Q: What does ML-r2SCAN give for Cu3La3Sb4 (space group I-43d, No. 220) (300 K)?
A: The median speed of heat-carrying phonons is 2.20 km s⁻¹.